Rb3Na2InBr6 (Pc); ML-r²SCAN+rVV10; distance to the next conduction band: 0.44 eV
KF<sub>4</sub> (P1, #1); ML-r²SCAN; distance to the next conduction band: 0.54 eV
Be<sub>2</sub>CON<sub>2</sub> (Pmc2<sub>1</sub>, #26); ML-r²SCAN+rVV10; distance to the next conduction band: 0.41 eV
C12H9ClN2O (P-1); ML-r²SCAN+rVV10; distance to the next conduction band: 0.05 eV
BaAgLaS<sub>3</sub> (Cmcm, #63); ML-r²SCAN; distance to the next conduction band: 0.26 eV
SrCaPb<sub>2</sub>F<sub>8</sub> (P2/m, #10); ML-r²SCAN+rVV10; distance to the next conduction band: 0.91 eV
Mo2H4C5N2O3 (Cm); ML-r²SCAN+rVV10; distance to the next conduction band: 0.32 eV
BaCd<sub>2</sub>Sn<sub>2</sub>O<sub>7</sub> (I4/mmm, #139); ML-r²SCAN; distance to the next conduction band: 2.76 eV
PdHf<sub>2</sub>O<sub>6</sub> (P2<sub>1</sub>2<sub>1</sub>2<sub>1</sub>, #19); ML-r²SCAN; distance to the next conduction band: 0.00 eV
sulfur trioxide trimer (Pna2<sub>1</sub>, #33); ML-r²SCAN+rVV10; distance to the next conduction band: 0.53 eV
C2H3InO5 (I-42d); ML-r²SCAN+rVV10; distance to the next conduction band: 0.01 eV
Ca4Ta2O9 (P1); ML-r²SCAN; distance to the next conduction band: 0.11 eV
CuC<sub>6</sub>N<sub>5</sub>H<sub>4</sub> (R-3c, #167); ML-r²SCAN+rVV10; distance to the next conduction band: 0.01 eV
C10Li9IN2O6 (P21/c); ML-r²SCAN+rVV10; distance to the next conduction band: 0.02 eV
LaPa3Cu8S12 (R-3m); ML-r²SCAN; distance to the next conduction band: 0.03 eV
Hg<sub>2</sub>Na<sub>3</sub>Cl<sub>5</sub> (C2/m, #12); ML-r²SCAN+rVV10; distance to the next conduction band: 1.56 eV
Ba<sub>2</sub>H<sub>2</sub>Te (I4/mmm, #139); ML-r²SCAN+rVV10; distance to the next conduction band: 0.76 eV
C10H5TeO3 (P-1); ML-r²SCAN+rVV10; distance to the next conduction band: 0.33 eV
barium selenide (Pm-3m, #221); ML-r²SCAN+rVV10; distance to the next conduction band: 0.47 eV
Ba<sub>3</sub>Na<sub>4</sub>Li<sub>2</sub>Si<sub>3</sub>Te<sub>12</sub> (P-1, #2); ML-r²SCAN+rVV10; distance to the next conduction band: 0.23 eV
KTl<sub>2</sub>AsCl<sub>6</sub> (R-3, #148); ML-r²SCAN+rVV10; distance to the next conduction band: 0.26 eV
BaAlSbS<sub>4</sub> (P2<sub>1</sub>/m, #11); ML-r²SCAN+rVV10; distance to the next conduction band: 0.16 eV
CsK<sub>3</sub>Y<sub>4</sub>Zn<sub>4</sub>F<sub>24</sub> (C2/c, #15); ML-r²SCAN; distance to the next conduction band: 0.90 eV
Zn<sub>2</sub>Sn<sub>3</sub>S<sub>2</sub>O<sub>6</sub> (C2/c, #15); ML-r²SCAN; distance to the next conduction band: 1.47 eV
magnesium cobalt sulfide (Fd-3m, #227); ML-r²SCAN; distance to the next conduction band: 0.00 eV
YGaO<sub>3</sub> (R-3c, #167); ML-r²SCAN; distance to the next conduction band: 1.17 eV
Sr2TiSn2O8 (C2/m); ML-r²SCAN; distance to the next conduction band: 0.74 eV
C8H11N3O4Zn (P-1); ML-r²SCAN+rVV10; distance to the next conduction band: 0.06 eV
MgSbF<sub>5</sub> (P2<sub>1</sub>/c, #14); ML-r²SCAN; distance to the next conduction band: 0.21 eV
TaVO4F2 (P1); ML-r²SCAN; distance to the next conduction band: 0.14 eV
C<sub>7</sub>H<sub>12</sub>Cl<sub>2</sub>O<sub>3</sub> (P-1, #2); ML-r²SCAN+rVV10; distance to the next conduction band: 0.06 eV
trisodium oxybromide (P2<sub>1</sub>/c, #14); ML-r²SCAN; distance to the next conduction band: 1.66 eV